Estimated by a model fitted to DFT

Task: estimate the ML-r2SCAN+rVV10 result for LaRh(111)/WS<sub>2</sub>(0001) (remark: this method failed a lab check: work of separation).
Answer: interfacial work of separation 0.9 J/m^2

Task: estimate the ML-r2SCAN+rVV10 result for V<sub>3</sub>Sn(100)/PdTe<sub>2</sub>(0001).
Answer: interfacial work of separation 2.36 J/m^2

Task: estimate the ML-r2SCAN+rVV10 result for Li(110) bonded to MoN(10−11) (δ-MoN structure) (remark: this method has passed no lab check, and failed one on pairs that react).
Answer: interfacial work of separation 2.6 J/m^2

Task: estimate the ML-r2SCAN+rVV10 result for GaS(0001)/K<sub>2</sub>PdCl<sub>6</sub>(111).
Answer: interfacial work of separation 0.24 J/m^2

Task: estimate the ML-r2SCAN+rVV10 result for LaCd(100)/SrMg<sub>2</sub>As<sub>2</sub>(0001) (remark: this method failed a lab check: work of separation).
Answer: interfacial work of separation 1.27 J/m^2

Task: estimate the ML-r2SCAN+rVV10 result for V<sub>2</sub>AlC(10-10)/Ru(10-10).
Answer: interfacial work of separation 3.45 J/m^2

Q: What does ML-r2SCAN+rVV10 give for Sb(0001)/MoO<sub>3</sub>(100) (remark: this method failed a lab check: work of separation)?
A: The interfacial work of separation is 0.37 J/m^2.

Task: estimate the ML-r2SCAN+rVV10 result for GaP(110)/Mg<sub>2</sub>Sn(110).
Answer: interfacial work of separation 0.84 J/m^2

Q: What does ML-r2SCAN+rVV10 give for LaNi<sub>2</sub>(111)/PrN(100) (remark: this method failed a lab check: work of separation)?
A: The interfacial work of separation is 1.57 J/m^2.

Q: What does ML-r2SCAN+rVV10 give for HoRh(111)/NiO(100) (remark: this method failed a lab check: work of separation)?
A: The interfacial work of separation is 1.86 J/m^2.

Task: estimate the ML-r2SCAN+rVV10 result for LaSn<sub>3</sub>(100)/InGaN<sub>2</sub>(010) [wurtzite (10-10)] (remark: this method failed a lab check: work of separation).
Answer: interfacial work of separation 1.92 J/m^2

Task: estimate the ML-r2SCAN+rVV10 result for CoSn<sub>2</sub>(101)/AuI(001) (remark: this method failed a lab check: work of separation).
Answer: interfacial work of separation 0.28 J/m^2

Task: estimate the ML-r2SCAN+rVV10 result for Cmcm LaRh(001) on I-42m Cu2CdSiTe4(001) (remark: this method failed a lab check: work of separation).
Answer: interfacial work of separation 1.44 J/m^2

Q: What does ML-r2SCAN+rVV10 give for NbIr<sub>3</sub>(111)/Al(110)?
A: The interfacial work of separation is 4.05 J/m^2.

Task: estimate the ML-r2SCAN+rVV10 result for MgRh<sub>2</sub>O<sub>4</sub>(110)/tetragonal GeO<sub>2</sub>(100).
Answer: interfacial work of separation 1.47 J/m^2

Q: What does ML-r2SCAN+rVV10 give for SrTl(110)/NiSb(0001)?
A: The interfacial work of separation is 2.2 J/m^2.

Task: estimate the ML-r2SCAN+rVV10 result for P63/mmc Hf(10-11) on Pm-3m LaPd3(111).
Answer: interfacial work of separation 3.2 J/m^2

Q: What does ML-r2SCAN+rVV10 give for CrO<sub>2</sub>(100)/AgCl(100) (remark: this method failed a lab check: work of separation)?
A: The interfacial work of separation is 0.81 J/m^2.

Q: What does ML-r2SCAN+rVV10 give for hexagonal Co(10-10)/SrF<sub>2</sub>(111) (remark: this method failed a lab check: work of separation)?
A: The interfacial work of separation is 0.54 J/m^2.

Task: estimate the ML-r2SCAN+rVV10 result for Au(111)/OsP<sub>2</sub>(010) (remark: this method failed a lab check: work of separation).
Answer: interfacial work of separation 2.21 J/m^2

Q: What does ML-r2SCAN+rVV10 give for W<sub>2</sub>C(101)/Pt<sub>6</sub>Si<sub>5</sub>(001)?
A: The interfacial work of separation is 4.58 J/m^2.

Task: estimate the ML-r2SCAN+rVV10 result for UO<sub>3</sub>(100)/Ba<sub>3</sub>In<sub>2</sub>O<sub>6</sub>(001).
Answer: interfacial work of separation 1.35 J/m^2

Q: What does ML-r2SCAN+rVV10 give for Cr<sub>2</sub>AlC(0001)/AlTi<sub>4</sub>N<sub>3</sub>(0001)?
A: The interfacial work of separation is 5.6 J/m^2.

Q: What does ML-r2SCAN+rVV10 give for CaSe(100)/YCuO<sub>2</sub>(11-22)?
A: The interfacial work of separation is 0.88 J/m^2.